P10H6N4O5Zn (space group P-1) / ML-r2SCAN+rVV10 / mean electron effective mass 2.9 electron masses
CaZnSe₂ (space group P-3) / ML-r2SCAN / mean electron effective mass 0.242 electron masses
HfCN₂ (space group R-3m) / ML-r2SCAN / mean electron effective mass 0.70 electron masses
ordered Li₀.₅Rb₁.₅PuSe₃ (space group C2/m) / ML-r2SCAN+rVV10 / mean electron effective mass 14.5 electron masses
TlNdSe₂ (space group R-3m) / ML-r2SCAN+rVV10 / mean electron effective mass 0.81 electron masses
AlSiNSeF₂ (space group Pm) / ML-r2SCAN+rVV10 / mean electron effective mass 0.43 electron masses
KBa₄Bi₃O (space group I4/mcm) / ML-r2SCAN+rVV10 / mean electron effective mass 1.04 electron masses
GeAsS₃F (space group C2/m) / ML-r2SCAN+rVV10 / mean electron effective mass 0.60 electron masses
Rb₃La₂YS₆ (space group C2/m) / ML-r2SCAN+rVV10 / mean electron effective mass 0.64 electron masses
(S₈)₃(AsI₃) (space group R3m) / ML-r2SCAN+rVV10 / mean electron effective mass 2.35 electron masses
YMg₃AsP₂ (space group Cm) / ML-r2SCAN+rVV10 / mean electron effective mass 0.45 electron masses
monazite-type strontium selenate / ML-r2SCAN / mean electron effective mass 0.56 electron masses
Na₂HfSiTe₄ (space group P2/m) / ML-r2SCAN+rVV10 / mean electron effective mass 0.36 electron masses
RbBrS (space group C2) / ML-r2SCAN+rVV10 / mean electron effective mass 1.17 electron masses
BaPdSc2O6 (space group P312) / ML-r2SCAN / mean electron effective mass 6.8 electron masses
GaC₄N₂H₄F₃ (space group P-1) / ML-r2SCAN+rVV10 / mean electron effective mass 3.8 electron masses
BaSn₂O₃ (space group I-42d) / ML-r2SCAN / mean electron effective mass 0.69 electron masses
CLYB (Cs₂LiYBr₆) (space group Fm-3m) / ML-r2SCAN+rVV10 / mean electron effective mass 1.80 electron masses
BiInO3 (space group P-1) / ML-r2SCAN / mean electron effective mass 0.84 electron masses
Yb₂Hf₂O₇ (space group P1) / ML-r2SCAN / mean electron effective mass 41 electron masses
K₂SrV₂HgF₁₂ (space group P-1) / ML-r2SCAN+U / mean electron effective mass 12.5 electron masses
MnZrSe₃ (space group P-31m) / ML-r2SCAN+rVV10 / mean electron effective mass 0.67 electron masses
KLiCdS₂ (space group P2/c) / ML-r2SCAN+rVV10 / mean electron effective mass 0.32 electron masses
Mg5CuB2S8O31 (space group P21/c) / ML-r2SCAN / mean electron effective mass 27.6 electron masses
C₇H₈N₂O (space group P2₁) / ML-r2SCAN+rVV10 / mean electron effective mass 4.8 electron masses
Na6CdBr6Cl2 (space group R3m) / ML-r2SCAN+rVV10 / mean electron effective mass 0.45 electron masses
nickel rhodite (NiRh₂O₄) (space group C2/c) / ML-r2SCAN+rVV10 / mean electron effective mass 1.88 electron masses
Mn₂Fe₃As(PO₄)₆ (space group R3) / ML-r2SCAN+U / mean electron effective mass 21.2 electron masses
Be₃Sb₂P₄ (space group Fm-3) / ML-r2SCAN+rVV10 / mean electron effective mass 0.36 electron masses
Si₃SrZr₆Cl₁₈ (space group R-3c) / ML-r2SCAN+rVV10 / mean electron effective mass 9.5 electron masses
CuOsO₃ (space group R-3) / ML-r2SCAN+rVV10 / mean electron effective mass 2.59 electron masses
Al₃RhS₆ (space group Fdd2) / ML-r2SCAN / mean electron effective mass 1.01 electron masses